{"formula": "HfLaAl", "sg": "P6_3/mmc", "xc": "ML-r²SCAN", "CIE 1976 lightness": 79.6}
{"formula": "Ce3Zn", "sg": "Pm-3m", "xc": "ML-r²SCAN", "CIE 1976 lightness": 86.0}
{"formula": "La2Rh12Sb7", "sg": "P-3", "xc": "ML-r²SCAN", "CIE 1976 lightness": 77.3}
{"formula": "La8CaPd2", "sg": "C2/m", "xc": "ML-r²SCAN", "CIE 1976 lightness": 84.9}
{"formula": "NbSn4Zn", "sg": "P4/mmm", "xc": "ML-r²SCAN", "CIE 1976 lightness": 83.7}
{"formula": "Ca2Rh4Si3Bi", "sg": "P-4m2", "xc": "ML-r²SCAN", "CIE 1976 lightness": 78.7}
{"formula": "HfGe", "sg": "Cmcm", "xc": "ML-r²SCAN", "CIE 1976 lightness": 75.3}
{"formula": "Ca10Ta4TiNbIn6", "sg": "Pbam", "xc": "ML-r²SCAN", "CIE 1976 lightness": 78.3}
{"formula": "CaPt3S4", "sg": "Pm-3n", "xc": "ML-r²SCAN", "CIE 1976 lightness": 71.0}
{"formula": "Cr5NbW4", "sg": "P4/mmm", "xc": "ML-r²SCAN", "CIE 1976 lightness": 81.1}
{"formula": "TiTa2Mo8", "sg": "I4_1/amd", "xc": "ML-r²SCAN", "CIE 1976 lightness": 80.9}
{"formula": "SrRuSi", "sg": "P4/nmm", "xc": "ML-r²SCAN", "CIE 1976 lightness": 67.0}
{"formula": "NbVIn2", "sg": "I4/mmm", "xc": "ML-r²SCAN", "CIE 1976 lightness": 77.3}
{"formula": "Sc2V3Ga8Rh6", "sg": "P4/mmm", "xc": "ML-r²SCAN", "CIE 1976 lightness": 78.4}
{"formula": "HfTi2Ir", "sg": "P4mm", "xc": "ML-r²SCAN", "CIE 1976 lightness": 80.4}
{"formula": "Ta3V5Cr4", "sg": "Imma", "xc": "ML-r²SCAN", "CIE 1976 lightness": 83.0}
{"formula": "Mg3Ag2Au", "sg": "P4/mmm", "xc": "ML-r²SCAN", "CIE 1976 lightness": 92.6}
{"formula": "La5YS4", "sg": "C2/m", "xc": "ML-r2SCAN+rVV10", "CIE 1976 lightness": 73.3}
{"formula": "ThV2Al20", "sg": "Fd-3m", "xc": "ML-r²SCAN", "CIE 1976 lightness": 85.4}
{"formula": "NiIr2Ge3", "sg": "R-3c", "xc": "ML-r²SCAN", "CIE 1976 lightness": 78.5}
{"formula": "Zr5ZnGe3", "sg": "P6_3/mcm", "xc": "ML-r²SCAN", "CIE 1976 lightness": 75.1}
{"formula": "Sr3In2SnBi6", "sg": "P-3m1", "xc": "ML-r2SCAN+rVV10", "CIE 1976 lightness": 83.4}
{"formula": "CaSi2Sb", "sg": "P4/nmm", "xc": "ML-r²SCAN", "CIE 1976 lightness": 75.3}
{"formula": "ZnNb2", "sg": "I4/mmm", "xc": "ML-r²SCAN", "CIE 1976 lightness": 79.7}